Machine-learning estimates, not calculations

With estimated r2SCAN+rVV10, we obtain for Pm-3m NbO(110) on Pbcn Rh2S3(010) (remark: this method failed a lab check: work of separation) a work of interfacial separation of 3.26 J/m².

With estimated r2SCAN+rVV10, we obtain for HfH₂(101) on top of Ba₂SnO₄(001) (remark: this method failed a lab check: work of separation) a work of interfacial separation of 0.81 J/m².

With estimated r2SCAN+rVV10, we obtain for TaS₂(0001) on top of VB₂(101̄2) a work of interfacial separation of 1.84 J/m².

Calculations on Gd₂Ti₂O₇(100) on top of monoclinic BiVO₄(010) with estimated r2SCAN+rVV10 yield a work of interfacial separation of 1.28 J/m².

Calculations on LaRh₂(100) on top of PaIr₃(100) with estimated r2SCAN+rVV10 yield a work of interfacial separation of 3.87 J/m².

With estimated r2SCAN+rVV10, we obtain for Ti₅Te₄(110) on top of TaP(001) a work of interfacial separation of 2.33 J/m².

With estimated r2SCAN+rVV10, we obtain for Rb₂SnCl₆(111) on top of BaGeF₆(112̄0) a work of interfacial separation of 0.33 J/m².

Calculations on NbIr(101) on top of CrB(010) with estimated r2SCAN+rVV10 yield a work of interfacial separation of 5.23 J/m².

With estimated r2SCAN+rVV10, we obtain for Na(100) on top of YCu₅(0001) a work of interfacial separation of 1.36 J/m².

Calculations on TiW(100) [bcc (100)] on top of Zr₃O(112̄3) with estimated r2SCAN+rVV10 yield a work of interfacial separation of 3.97 J/m².

Calculations on F-43m TiPtGe(110) on I-42d CdGeAs2(101) with estimated r2SCAN+rVV10 yield a work of interfacial separation of 1.77 J/m².

Calculations on I-42m Cu2CdGeSe4(001) on P42/mmc PtS(101) with estimated r2SCAN+rVV10 yield a work of interfacial separation of 0.5 J/m².

Calculations on Pnma SrIn2O4(100) on Cm B4C(010) with estimated r2SCAN+rVV10 yield a work of interfacial separation of 3.51 J/m².

With estimated r2SCAN+rVV10, we obtain for Ba₂ZrS₄(001) on top of PbTe(100) a work of interfacial separation of 0.5 J/m².

With estimated r2SCAN+rVV10, we obtain for LaRh₂(110) on top of HfB₁₂(110) a work of interfacial separation of 4.64 J/m².

Calculations on TiAl(101) on MgGa2O4(001) (spinel structure) with estimated r2SCAN+rVV10 (remark: this method failed a lab check: a work of adhesion's change between two substrates) yield a work of separation (WoS) of 1.27 J/m².

With estimated r2SCAN+rVV10, we obtain for TaSe₃(001) on top of Re(101̄1) a work of interfacial separation of 2.71 J/m².

With estimated r2SCAN+rVV10, we obtain for LaRh₂(111) on top of Lu(0001) a work of interfacial separation of 2.98 J/m².

With estimated r2SCAN+rVV10, we obtain for HfMo₂(110) on top of K₂Se(110) (remark: this method failed a lab check: work of separation) a work of interfacial separation of 1.38 J/m².

Calculations on LaSe(100) on top of AgAlTe₂(101) with estimated r2SCAN+rVV10 (remark: this method failed a lab check: work of separation) yield a work of interfacial separation of 0.97 J/m².

Calculations on Cs(110) on top of Ge₂As₂Te₅(0001) with estimated r2SCAN+rVV10 (remark: this method failed a lab check: work of separation) yield a work of interfacial separation of 0.84 J/m².

Calculations on PtGe(011) on top of Dy₂O₃(110) with estimated r2SCAN+rVV10 (remark: this method failed a lab check: work of separation) yield a work of interfacial separation of 1.26 J/m².

With estimated r2SCAN+rVV10, we obtain for Fm-3m YP(100) on Fm-3m ScSe(100) a work of interfacial separation of 1.49 J/m².

Calculations on Zr(101̄1) on top of RhSi(111) with estimated r2SCAN+rVV10 yield a work of interfacial separation of 4.62 J/m².

Calculations on LaRu₂(110) on top of CaZrO₃(100) with estimated r2SCAN+rVV10 (remark: this method failed a lab check: work of separation) yield a work of interfacial separation of 1.96 J/m².

Calculations on TaAs(001) on top of YGe₃(001) with estimated r2SCAN+rVV10 yield a work of interfacial separation of 3.34 J/m².

Calculations on Ni₂Ge(001) on top of Nb₃Au(100) with estimated r2SCAN+rVV10 yield a work of interfacial separation of 4.39 J/m².

Calculations on V₃B₂(201) on top of NbIr(110) with estimated r2SCAN+rVV10 yield a work of interfacial separation of 5.42 J/m².

With estimated r2SCAN+rVV10, we obtain for Cu₂CdGeSe₄(001) on top of Sr₂ZnN₂(001) a work of interfacial separation of 0.82 J/m².

With estimated r2SCAN+rVV10, we obtain for Pm-3m Pd3Sn(111) on Cmcm Sr2Ta2O7(010) (remark: this method failed a lab check: work of separation) a work of interfacial separation of 0.63 J/m².

Calculations on Nb₃Ge(100) on top of ZrN(100) with estimated r2SCAN+rVV10 yield a work of interfacial separation of 2.67 J/m².

With estimated r2SCAN+rVV10, we obtain for BaNb₇O₉(001) on top of YbIn(100) a work of interfacial separation of 1.85 J/m².